Surrogate-model predictions

{"compound": "C-type yttrium sesquioxide", "system": "C_{i}–Fe_{i}", "method": "ML-DFT-HSE06", "binding energy (> 0 is attractive) for C_{i}[1+] + Fe_{i}[1+] → (C_{i}–Fe_{i})[2+] [eV]": 0.33}
{"compound": "indium gallium zinc oxide", "space_group": "P2/m", "system": "Na_{Zn}–Si_{Ga}, alloy in an ordered configuration", "method": "estimated DFT-HSE06", "binding energy (> 0 is attractive) for neutral defects [eV]": 3.11}
{"compound": "zinc-blende SiGe", "space_group": "F-43m", "system": "O_{Ge}–F_{i}, alloy in an ordered configuration", "method": "ML-estimated DFT-HSE06", "remark": "shallow levels aren't counted", "(0/1+) donor level above the valence band [eV]": 0.85}
{"compound": "3C-carborundum", "system": "diffusion of the N_{Si}-V_{Si} complex, q = +3", "method": "ML-DFT-HSE06", "migration barrier [eV]": 6.78}
{"compound": "c-boron monoarsenide", "system": "Se_{As}–N_{i}", "method": "ML-predicted DFT-HSE06", "binding energy (> 0 is attractive) for Fermi level at the conduction band minimum [eV]": 1.03}
{"compound": "monoclinic hafnium(IV) oxide", "space_group": "P2_1/c", "system": "W_{Hf}–Cu_{i}", "method": "ML-estimated DFT-HSE06", "remark": "shallow levels aren't counted", "(3+/4+) transition level above the valence band [eV]": 1.73}
{"compound": "zinc monoxide", "system": "diffusion of the Ti_{Zn}-V_{Zn} complex, q = -2", "method": "ML-estimated DFT-r2SCAN", "migration barrier [eV]": 1.33}
{"compound": "gallium mononitride", "system": "Mn_{Ga}–Y_{Ga}", "method": "ML-DFT-HSE06", "binding energy (> 0 is attractive) for Fermi level at the valence band maximum [eV]": 0.22}
{"compound": "corundum aluminum(III) oxide", "system": "diffusion of interstitial C, q = 0", "method": "ML-estimated DFT-HSE06", "migration barrier [eV]": 2.59}
{"compound": "low quartz (silicon(IV) oxide)", "system": "Ga_{O}–N_{i}", "method": "ML-estimated DFT-HSE06", "remark": "shallow levels aren't counted", "(0/1+) donor level above the valence band [eV]": 3.58}
{"compound": "monoclinic ZrO2", "space_group": "P21/c", "system": "Na on Zr's site next to Sc on Zr's site", "method": "ML-estimated DFT-HSE06", "binding energy (> 0 is attractive) for neutral defects [eV]": 0.82}
{"compound": "elemental silicon", "system": "diffusion of interstitial Ti, q = +2", "method": "ML-DFT-r2SCAN", "migration barrier [eV]": 1.48}